formula & space group & functional & result \\
\hline
ZnMg$_{2}$Co$_{3}$O$_{8}$ & R3m, no. 160 & ML-r2SCAN+U & lattice vibrational free energy at 100 K 78.9 meV/atom \\
MgAl$_{2}$S$_{4}$(100) [Fd$\bar{3}$m] covered by Ni$_{3}$Sn$_{4}$(100) [C2/m] & - & ML-r2SCAN+rVV10 & potential step due to the interface dipole -1.20 eV \\
Cd$_{2}$Sn$_{2}$SbP$_{3}$ & C2, no. 5 & ML-DD-r2SCANH with spin-orbit coupling & energy by which the lowest direct gap exceeds the band gap with the DD-r2SCANH functional 0.007 eV \\
Nb$_{6}$Zn$_{8}$InBi & P4/mmm, no. 123 & ML-r2SCAN & ε$_{1}$ at 633 nm 3.1 \\
Mn$_{6}$Cd$_{3}$Fe$_{3}$Se$_{11}$S & P1, no. 1 & ML-r2SCAN+rVV10 & volume per atom 24.0 Å3/atom \\
Zr2Ti2Al3InIr4 & Pm & ML-r2SCAN shifted to the HSE06 gap & η$_{max}$ of an ideal 0.5 μm thick solar cell (direct transitions only) 20.7 % \\
Y$_{3}$Ti$_{3}$V$_{6}$Sb$_{4}$ & Cm, no. 8 & ML-r2SCAN & ε$_{1}$ at 633 nm 6.0 \\
Ta$_{4}$Zn$_{2}$ReRu$_{4}$W & R3m, no. 160 & ML-r2SCAN & ε$_{1}$ at 633 nm 18.3 \\